Machine-learning estimates for possibly hypothetical materials

Pd2GaAu4 (space group C2/m) by ML-DFT-r2SCAN → AU 1.73